Wherever a method is named below, the value is a machine-learned estimate of what it would give, not a calculation or measurement. Some random noise has been added.

For reference, the ML-DFT-HSE06 E_b for neutral pair from neutral constituents (positive means attraction) for a Ba–Ni defect pair (BaSi–NiGe) in zinc-blende SiGe (F4̄3m, #216, ordered alloy phase) is 1.97 eV.
Question: For a film of Cd(0001) on zinc blende-type SiC(110) with H at 0.35 monolayer coverage at the interface (remark: this method failed its lab check), what is the work of separation after relaxation in ML-r²SCAN+rVV10? Answer: 1.2 J/m2.
With exchange and correlation described by ML-DFT-r2SCAN, the relaxed separation energy per unit area for a layer of Bi(0001) on a substrate of Ta<sub>2</sub>Si(101) with 6.5 atoms of S per square nanometre sandwiched between them (remark: not checked against measurements) is 0.23 J/m2.
Modelling O on As's site next to interstitial O in cubic BAs (F-43m) with ML-DFT-HSE06, one finds that the E_bind for neutral pair from neutral constituents (energy cost of separating the pair) is about 3.50 eV.
Checked the ML-DFT-HSE06 binding energy of the complex (neutral defects, energy cost of separating the pair) for the Ru_Si–Se_Si pair in zincblende SiGe (ordered mixed crystal) and got 1.88 eV.
As for the O-Sb pair (O_Ge–Sb_Ge) in α-germanium, the binding energy (positive if they attract) (between neutral defects) with ML-DFT-HSE06 comes out at 1.12 eV.
ML-DFT-r2SCAN predicts the interfacial dopant segregation energy for the Cr interstitial at the buried interface of a-Al<sub>0.6</sub>Si<sub>0.4</sub>O<sub>1.7</sub>-covered Si(100) (remark: an idealized interface; a learned potential made the glass) to be about 0.0 eV.
Here the binding energy (positive if they attract) (between neutral defects) for the B–Bi complex (Bᵢ–Bi_Zn) in zinc-blende SeZn is given by ML-DFT-HSE06 as 1.9 eV.
The interfacial segregation energy obtained with ML-DFT-r2SCAN for the Bi_Ge substitutional defect located at the Ge(100)/YPb<sub>3</sub> boundary (remark: an idealized interface) is -2.1 eV.
For the Mo_i defect located at the Si(100)/BaGe<sub>6</sub> boundary (remark: an idealized interface), the segregation energy per atom (most stable interface position minus a position inside the semiconductor) at the ML-DFT-r2SCAN level of theory is -1.94 eV.
Property: segregation energy; system: an interstitial B atom at the interface that Ge(110) forms with NbSi<sub>2</sub> (CrSi2 type) (remark: an idealized interface); ML-DFT-r2SCAN value: about -3.4 eV.
At the ML-DFT-HSE06 level, the pairing energy (neutral pair from neutral constituents, positive if bound) for interstitial Fe next to interstitial Ta in diamond cubic Si (Fd-3m) is about 1.4 eV.
As for Ti on B's site next to interstitial Pd in cubic BAs (F-43m), the E_bind for neutral pair from neutral constituents (positive = bound) with ML-DFT-HSE06 comes out at about 2.7 eV.
Q: What is the ML-DFT-HSE06 cluster binding energy (isolated neutral vacancy and dopants minus the neutral cluster) for a single Ga2BiV defect in diamond cubic Si (Fd-3m)? A: 4.4 eV.
